compound  functional  remark  formation energy [eV atom⁻¹]
Zr23.1Al7.3Ge4.1O65.5 glass  ML-r2SCAN+rVV10  a learned potential made the glass  -3.35
aluminum-nitrogen glass (61 at.% Al and 39 at.% N, 2.558 g/cc)  ML-r2SCAN+rVV10  a learned potential made the glass  -1.12
Ta18Y7.9Si3.2Ti2.5O68.4 glass  ML-r2SCAN+rVV10  a learned potential made the glass  -3.26
Al34.9B9.3O34.6N21.2 glass  ML-r2SCAN+rVV10  a learned potential made the glass  -2.33
amorphous Mg45Si48Co7  ML-r2SCAN  a learned potential made the glass  -0.03
germanium-silicon-tellurium-sulfur glass (4 at.% Ge, 6 at.% Si, 69 at.% Te and 21 at.% S)  ML-r2SCAN+rVV10  a learned potential made the glass  -0.01
germanium-antimony-selenium-sulfur glass (27 at.% Ge, 22 at.% Sb, 49 at.% Se and 2 at.% S)  ML-r2SCAN+rVV10  a learned potential made the glass  -0.13
amorphous W70Zr10Cu12Al8  ML-r2SCAN  a learned potential made the glass  0.32
Ta18.8Y6.6Zr5.9O68.7 glass  ML-r2SCAN+rVV10  a learned potential made the glass  -3.33
non-crystalline indium-zirconium (77 at.% In and 23 at.% Zr)  ML-r2SCAN  a learned potential made the glass  -0.08
Te31.3Zr3.1O59N6.6 glass  ML-r2SCAN+rVV10  a learned potential made the glass  -1.25
La19Si17.5O63.5 glass  ML-r2SCAN+rVV10  a learned potential made the glass  -3.46
amorphous As27Ge13Se29Te31  ML-r2SCAN+rVV10  a learned potential made the glass  0.00
indium-silicon-arsenic glass (3 at.% In, 35 at.% Si and 62 at.% As)  ML-r2SCAN+rVV10  a learned potential made the glass  -0.02
amorphous Sn71Zn17Hf9In3 oxide  ML-r2SCAN+rVV10  a learned potential made the glass  -1.91
Ga19.1P15.7O60N5.2 glass  ML-r2SCAN+rVV10  a learned potential made the glass  -2.14